Properties predicted by machine learning for possibly hypothetical materials.

According to ML-r2SCAN+SOC, triclinic C₁₆H₁₂N₂O₃ (P-1, #2) has a r2SCAN gap with the coupling of 2.4 eV.

At the ML-r2SCAN+rVV10 level, monoclinic Sn₂Cd₂As₃P (C2, #5) shows a states at Fermi level of 0.010 per eV per atom.

At the ML-r2SCAN+rVV10 level, monoclinic Ni₃CoGe₂ (P2₁/m, #11) shows a size of the spin polarisation at Fermi level of 0 %.

At the ML-r²SCAN level, tetragonal Al₃CuPd₁₂ (P4/mmm, #123) shows a cohesive energy of 4.5 eV/atom.

According to ML-r2SCAN+U, Ni16PoGe7O32 (P-43m) has a volume of 10.1 Å³/atom.

At the ML-r²SCAN level, trigonal Mo₃LiSe₃(01-12) (P-3, #147) shows a tensile surface stress averaged over directions of 0.2 N/m.

According to ML-r2SCAN shifted to the HSE06 gap, triclinic As₃TaO₇ (P-1, #2) has a birefringence at 589 nm of 0.11.

According to ML-r²SCAN, monoclinic Cu₂MgCaAs₂ (P2₁/m, #11) has an interband ε2 (5 eV) of 8.5.